AlAu2YGe [P4/nmm] by ML-r2SCAN meta-GGA → intensity reflection coefficient at 450 nm 49.6 %